- Rb2NaBiF6 (space group Fm-3m), (100) surface: ML-r2SCAN meta-GGA E$_{vac}$ − E$_{VBM}$ 5.81 eV
- SrZn2Te4 (space group P-1), (001) surface: ML-r2SCAN+rVV10 E$_{vac}$ − E$_{VBM}$ 4.68 eV
- CaHfSiO5 (space group C2/c), (010) surface: ML-r2SCAN meta-GGA E$_{vac}$ − E$_{VBM}$ 6.68 eV
- DyRhTe (dysprosium rhodium telluride) (space group F$\bar{4}$3m), (110) surface: ML-r2SCAN meta-GGA (remark: 4f levels left out) E$_{vac}$ − E$_{VBM}$ 3.39 eV
- Ge3N4 (space group P63/m), (11-20) surface: ML-r2SCAN meta-GGA E$_{vac}$ − E$_{VBM}$ 5.54 eV
- Na3Nb2O6 (space group P-1), (11-1) surface: ML-r2SCAN meta-GGA E$_{vac}$ − E$_{VBM}$ 2.51 eV
- C19H15BrN2O (space group P-1), (001) surface: ML-r2SCAN meta-GGA E$_{vac}$ − E$_{VBM}$ 5.24 eV
- ClMoO$_{4}$Sm (space group C2/m), (001) surface: ML-r2SCAN meta-GGA (remark: 4f levels left out) E$_{vac}$ − E$_{VBM}$ 8.49 eV
- BCsS$_{2}$ (space group I$\bar{4}$2d), (100) surface: ML-r2SCAN meta-GGA E$_{vac}$ − E$_{VBM}$ 4.52 eV
- KGaH$_{4}$ (potassium tetrahydrogallate) (space group Pnma), (011) surface: ML-r2SCAN meta-GGA E$_{vac}$ − E$_{VBM}$ 6.50 eV
- ordered Cd$_{0.5}$Zn$_{0.5}$O (space group P$\bar{4}$m2), (112) surface: ML-r2SCAN meta-GGA E$_{vac}$ − E$_{VBM}$ 5.82 eV
- B$_{2}$GeMnO$_{6}$ (space group R$\bar{3}$), (10$\bar{1}$4) surface: ML-r2SCAN meta-GGA E$_{vac}$ − E$_{VBM}$ 6.20 eV
- Ba2Ca(PO4)2 (space group R-3m), (10-11) surface: ML-r2SCAN meta-GGA E$_{vac}$ − E$_{VBM}$ 4.62 eV
- O$_{28}$Ru$_{8}$Sr$_{5}$ (space group P$\bar{1}$), (001) surface: ML-r2SCAN meta-GGA E$_{vac}$ − E$_{VBM}$ 5.28 eV
- Ga$_{2}$O$_{7}$Sb$_{2}$Sr (space group R32), (0001) surface: ML-r2SCAN meta-GGA E$_{vac}$ − E$_{VBM}$ 4.93 eV
- MgO (space group P63mc), (11-20) surface: ML-r2SCAN meta-GGA E$_{vac}$ − E$_{VBM}$ 5.75 eV
- S5Te6 (space group R-3), (0001) surface: ML-r2SCAN meta-GGA E$_{vac}$ − E$_{VBM}$ 5.34 eV
- Cd$_{2}$SrTi$_{2}$O$_{7}$ (cadmium strontium titanium oxide) (space group Fmm2), (100) surface: ML-r2SCAN meta-GGA E$_{vac}$ − E$_{VBM}$ 5.60 eV
- Bi$_{14}$GeS$_{21}$Sn$_{3}$Te$_{4}$ (space group P$\bar{6}$), (12$\bar{3}$1) surface: ML-r2SCAN+rVV10 E$_{vac}$ − E$_{VBM}$ 4.96 eV
- K$_{4}$MnNb$_{2}$Te$_{8}$ (potassium manganese niobium telluride) (space group P$\bar{1}$), (100) surface: ML-r2SCAN+rVV10 E$_{vac}$ − E$_{VBM}$ 4.34 eV
- HgZnTe2 (space group I-42d), (102) surface: ML-r2SCAN+rVV10 E$_{vac}$ − E$_{VBM}$ 5.29 eV
- Rb$_{4}$PbTiO$_{6}$ (rubidium lead titanium oxide) (space group Amm2), (100) surface: ML-r2SCAN+U+rVV10 E$_{vac}$ − E$_{VBM}$ 3.62 eV
- Cl$_{4}$I$_{2}$LaSc (space group C2), (001) surface: ML-r2SCAN meta-GGA E$_{vac}$ − E$_{VBM}$ 7.33 eV
- Rb$_{4}$Hf$_{3}$Mo$_{8}$O$_{40}$ (rubidium hafnium molybdenum oxide) (space group P2/m), (001) surface: ML-r2SCAN meta-GGA E$_{vac}$ − E$_{VBM}$ 6.84 eV
- TlPaTiO$_{5}$ (thallium protactinium titanium oxide) (space group C2/c), (110) surface: ML-r2SCAN meta-GGA E$_{vac}$ − E$_{VBM}$ 6.22 eV
- LiNpVO$_{6}$ (lithium neptunium vanadium oxide) (space group P$\bar{1}$), (001) surface: ML-r2SCAN+rVV10 E$_{vac}$ − E$_{VBM}$ 7.02 eV
- AsCu$_{2}$GaS$_{4}$ (space group I$\bar{4}$2m), (001) surface: ML-r2SCAN meta-GGA E$_{vac}$ − E$_{VBM}$ 4.86 eV
- Mg$_{2}$SnS$_{4}$ (magnesium tin sulfide) (space group Pnma), (100) surface: ML-r2SCAN meta-GGA E$_{vac}$ − E$_{VBM}$ 6.92 eV
- LaGd7Mo12O48 (space group Cm), (11-1) surface: ML-r2SCAN meta-GGA E$_{vac}$ − E$_{VBM}$ 7.62 eV
- As$_{4}$ClLaO$_{12}$Tl$_{2}$ (space group R$\bar{3}$), (10$\bar{1}$4) surface: ML-r2SCAN+rVV10 E$_{vac}$ − E$_{VBM}$ 6.77 eV
- F$_{8}$TeTi (space group P2$_{1}$/c), (10$\bar{2}$) surface: ML-r2SCAN meta-GGA E$_{vac}$ − E$_{VBM}$ 9.45 eV
- FSbSrZn (space group P4/nmm), (102) surface: ML-r2SCAN+rVV10 E$_{vac}$ − E$_{VBM}$ 3.45 eV